crystal  theory  remark  result
CaHfO₃/SrSnO₃ heterojunction on LaInO₃(001)  an ML model of a dielectric-dependent hybrid + SOC  this method failed a lab check  conduction band offset of SrSnO₃ with respect to CaHfO₃ -2.76 eV
β-Al0.75In0.25GaO3/β-Al0.75Ga1.25O3 on β-Al0.25In0.25Ga1.5O3(001)  an ML model of a dielectric-dependent hybrid + SOC  this method failed a lab check  conduction band offset of β-Al₀.₇₅Ga₁.₂₅O₃ with respect to β-Al₀.₇₅In₀.₂₅GaO₃ 0.15 eV
AgNbO3/K0.5Ag0.5Ta0.75Sb0.25O3 on Sr0.5Pb0.5SnO3(001)  an ML model of a dielectric-dependent hybrid + SOC  this method failed a lab check  conduction band offset of K₀.₅Ag₀.₅Ta₀.₇₅Sb₀.₂₅O₃ with respect to AgNbO₃ 0.82 eV
β-Ga2O3/β-AlIn0.25Ga0.75O3 on β-Al0.5Ga1.5O3(−201)  an ML model of a dielectric-dependent hybrid + SOC  this method failed a lab check  conduction band offset of β-AlIn₀.₂₅Ga₀.₇₅O₃ with respect to β-Ga₂O₃ 0.62 eV
SrHf₀.₅Ti₀.₅O₃/NaSbO₃ heterojunction on YGa₀.₂₅Lu₀.₇₅O₃(001)  an ML model of a dielectric-dependent hybrid + SOC  this method failed a lab check  conduction band offset of NaSbO₃ with respect to SrHf₀.₅Ti₀.₅O₃ -2.26 eV
BaHf₀.₅Ti₀.₅O₃/KNbO₃ heterojunction on K₀.₅Na₀.₅TaO₃(001)  an ML model of a dielectric-dependent hybrid + SOC  this method failed a lab check  conduction band offset of KNbO₃ with respect to BaHf₀.₅Ti₀.₅O₃ -1.30 eV
SrHfO3/PbHf0.5Ti0.5O3 on La0.5Y0.5ScO3(001)  an ML model of a dielectric-dependent hybrid + SOC  this method failed a lab check  conduction band offset of PbHf₀.₅Ti₀.₅O₃ with respect to SrHfO₃ -1.79 eV
β-Al₀.₅In₀.₂₅Ga₁.₂₅O₃/β-Al₁.₅Ga₀.₅O₃ heterojunction on β-Al₁.₅Ga₀.₅O₃(010)  an ML model of a dielectric-dependent hybrid + SOC  this method failed a lab check  conduction band offset of β-Al₁.₅Ga₀.₅O₃ with respect to β-Al₀.₅In₀.₂₅Ga₁.₂₅O₃ 1.43 eV